Estimates from a network trained on simulations for possibly hypothetical materials (not first-principles results).

1. amorphous Si59Y25Sr16 oxide: ML-DFT-r2SCAN (remark: a learned potential made the glass) predicted gap with tail states 4.6 eV